Estimates for ideal, clean interfaces

According to ML-r2SCAN+rVV10, orthorhombic ZnAs(010)/cubic SrO(100) has a work of separation of 0.68 J/m².
According to ML-r2SCAN+rVV10, I4/mcm Nb5Ge3(101) on I41/amd Mo2N(101) has a work of separation of 4.62 J/m².
At the ML-r2SCAN+rVV10 level, tetragonal Ti₅Se₄(100)/cubic SrTiO₃(110) (remark: this method failed a lab check: work of separation) shows a work of separation of 0.65 J/m².
According to ML-r2SCAN+rVV10, Fm-3m YH2(110) on I4/mmm TaNi2(001) has a work of separation of 2.54 J/m².
According to ML-r2SCAN+rVV10, orthorhombic NiGe(101)/tetragonal FeNi(101) has a work of separation of 3.49 J/m².
At the ML-r2SCAN+rVV10 level, Pm-3m MgAg(110) on Fm-3m Th(111) shows a work of separation of 1.95 J/m².
At the ML-r2SCAN+rVV10 level, cubic KF(100)/monoclinic SrSiO₃(100) shows a work of separation of 0.55 J/m².
According to ML-r2SCAN+rVV10, Pnma PtSi(011) on Pnma IrGe(001) has a work of separation of 3.39 J/m².
At the ML-r2SCAN+rVV10 level, Cu(001) deposited on ScPO₄(100) (remark: this method failed a lab check: a work of adhesion's change between two substrates) shows a work of separation of 0.72 J/m².
According to ML-r2SCAN+rVV10, Pt(001) deposited on Al₂SiO₅(001) (remark: this method failed a lab check: a work of adhesion's change between two substrates) has a work of separation of 0.96 J/m².
According to ML-r2SCAN+rVV10, monoclinic NbSb₂(20-1)/cubic ScB₁₂(110) has a work of separation of 1.95 J/m².
According to ML-r2SCAN+rVV10, cubic Po(100)/orthorhombic W₂C(111) has a work of separation of 2.28 J/m².
At the ML-r2SCAN+rVV10 level, tetragonal WB(112)/hexagonal WC(10-10) shows a work of separation of 4.08 J/m².
At the ML-r2SCAN+rVV10 level, Fm-3m Li2Se(111) on R-3c Al2O3(0001) shows a work of separation of 1.39 J/m².
According to ML-r2SCAN+rVV10, orthorhombic BaI₂(001)/trigonal SrGeTeO₆(11-20) has a work of separation of 0.69 J/m².
According to ML-r2SCAN+rVV10, orthorhombic Sr₃SiO(010)/cubic SrSe(100) has a work of separation of 0.65 J/m².